Learned estimates of DFT results (not simulated directly):

Within ML-r²SCAN, the (112) surface of PbMg3Al8Sn4N16 in No. 119 is found to have an E_vac − E_VBM of 4.7 eV.

The (001) surface of Na2Sr2YB3N6 in No. 69 was studied in ML-r²SCAN, where its E_vac − E_VBM equals 2.5 eV.

The (51-1) surface of indium gallium telluride (InGa2Te3) in No. 12 was studied in ML-r2SCAN+rVV10, where its E_vac − E_VBM equals 5.3 eV.

Within ML-r²SCAN, the (010) surface of Sn2Bi3S3F11 in No. 41 is found to have an E_vac − E_VBM of 7.3 eV.

Within ML-r²SCAN, the (110) surface of SnGeN2 in No. 33 is found to have an E_vac − E_VBM of 4.9 eV.

Within ML-r2SCAN+U+rVV10, the (10-1) surface of AgSbO2 in No. 12 is found to have an E_vac − E_VBM of 5.3 eV.

Within ML-r2SCAN+rVV10, the (110) surface of radium gadolinium copper selenide (RaGdCuSe3) in No. 63 is found to have an E_vac − E_VBM of 4.2 eV.

The (102) surface of RuO2 (ruthenium dioxide) in No. 122 was studied in ML-r²SCAN, where its E_vac − E_VBM equals 5.9 eV.

Within ML-r²SCAN, the (001) surface of CsTlCdSiTe4 in No. 15 is found to have an E_vac − E_VBM of 4.5 eV.

Within ML-r²SCAN, the (010) surface of Na2Li2Ba2CaSi2P6 in No. 8 is found to have an E_vac − E_VBM of 3.4 eV.

The (110) surface of Ca2OBr2 in No. 72 was studied in ML-r²SCAN, where its E_vac − E_VBM equals 6.3 eV.

Within ML-r2SCAN+rVV10, the (010) surface of Sb3TaO7 in No. 2 is found to have an E_vac − E_VBM of 5.4 eV.

Within ML-r²SCAN, the (100) surface of magnesium beryllium tin phosphide (MgBeSn2P4) in No. 82 is found to have an E_vac − E_VBM of 5.2 eV.

Within ML-r²SCAN, the (100) surface of CrVO2Br2 in No. 25 is found to have an E_vac − E_VBM of 5.5 eV.

Within ML-r2SCAN+U, the (1-10) surface of neodymium lanthanum chromium oxide (Nd8LaCr7O24) in No. 2 (remark: 4f levels left out) is found to have an E_vac − E_VBM of 4.9 eV.

The (110) surface of Ga27AsN26 in No. 216 was studied in ML-r²SCAN, where its E_vac − E_VBM equals 5.7 eV.

Within ML-r2SCAN+rVV10, the (001) surface of ZnAlPOF6 in No. 74 is found to have an E_vac − E_VBM of 7.2 eV.

Within ML-r²SCAN, the (110) surface of sodium praseodymium osmium oxide (NaPr2OsO6) in No. 14 (remark: 4f levels left out) is found to have an E_vac − E_VBM of 3.4 eV.

The (120) surface of SrBe2As2 in Pnma was studied in ML-r2SCAN+rVV10, where its E_vac − E_VBM equals 3.9 eV.

Within ML-r2SCAN+rVV10, the (010) surface of magnesium zinc sulfide (MgZn2S3) in No. 36 is found to have an E_vac − E_VBM of 6.6 eV.

Within ML-r2SCAN+rVV10, the (100) surface of Zn5In4Ga4Se17 in I-4 is found to have an E_vac − E_VBM of 6.0 eV.

Within ML-r2SCAN+rVV10, the (041) surface of LiCr5Si8O24 in No. 5 is found to have an E_vac − E_VBM of 6.1 eV.

The (100) surface of lithium tantalum oxide (LiTa5O13) in No. 69 was studied in ML-r²SCAN, where its E_vac − E_VBM equals 7.3 eV.

The (10-14) surface of MgSn(BO3)2 in No. 148 was studied in ML-r2SCAN+U, where its E_vac − E_VBM equals 7.3 eV.

The (111) surface of indium thallium oxide (In3TlO6) in No. 206 was studied in ML-r²SCAN, where its E_vac − E_VBM equals 6.4 eV.

Within ML-r2SCAN+U, the (150) surface of lanthanum plutonium oxide (La3PuO8) in No. 63 is found to have an E_vac − E_VBM of 5.9 eV.

The (001) surface of Er(NO3)3 in No. 14 was studied in ML-r2SCAN+rVV10 (remark: 4f levels left out), where its E_vac − E_VBM equals 8.5 eV.

Within ML-r²SCAN, the (001) surface of PbN2Br2 in No. 12 is found to have an E_vac − E_VBM of 6.7 eV.

The (010) surface of thorium hafnium tantalum nitride (ThHfTa2N6) in No. 26 was studied in ML-r²SCAN, where its E_vac − E_VBM equals 5.3 eV.

The (010) surface of zinc aluminum tantalum nitride (Zn2AlTaN4) in No. 7 was studied in ML-r²SCAN, where its E_vac − E_VBM equals 5.4 eV.

The (110) surface of AgSiF6 in No. 2 was studied in ML-r²SCAN, where its E_vac − E_VBM equals 9.4 eV.

The (221) surface of Lu2Hf2O7 in C2/c was studied in ML-r²SCAN, where its E_vac − E_VBM equals 6.4 eV.